Estimated by a model fitted to DFT

estimated HSE06 gives Ca on Ga's site next to Ge on Ga's site in wurtzite GaN [P63mc] (remark: shallow levels aren't counted) a (+/0) thermodynamic transition level above the valence band edge of 0.18 eV.
ML-HSE06 predicts that Fe on Al's site next to interstitial Cr in α-Al2O3 [R-3c] (remark: shallow levels aren't counted) has a (-/2-) thermodynamic transition level above the valence band edge of 7.41 eV.
estimated HSE06 gives the W–C complex (W(Hf)–C(O)) in m-HfO₂ (remark: shallow levels aren't counted) a (0/-) thermodynamic transition level above the valence band edge of 3.77 eV.
estimated HSE06 predicts that the P–As complex (P(O)–As(Hf)) in ordered Hf₀.₅Zr₀.₅O₂ [Pc] (ordered mixed crystal) (remark: shallow levels aren't counted) has a (2-/4-) thermodynamic transition level above the valence band edge of 5.03 eV.
surrogate HSE06 gives I on O's site next to Mg on Ga's site in beta-Ga2O3 [C2/m] (remark: shallow levels aren't counted) a (4+/2+) thermodynamic transition level above the valence band edge of 0.79 eV.
ML-estimated HSE06 predicts that interstitial Co next to interstitial N in diamond cubic Si [Fd-3m] (remark: shallow levels aren't counted) has a (+/0) thermodynamic transition level above the valence band edge of 0.19 eV.